Machine-learning estimates, not calculations

At the estimated HSE06 level, a nearest-neighbor pair of a Na interstitial and an O_N substitution in h-BN (P63/mmc) (remark: shallow levels aren't counted) shows a transition level above valence band (+2/+1) of 2.55 eV.
According to ML-predicted HSE06, a nearest-neighbor pair of a Mn_i interstitial and a missing Ge atom in rutile GeO2 (P42/mnm) (remark: shallow levels aren't counted) has a +3/+2 charge-state transition energy above the VBM of 0.46 eV.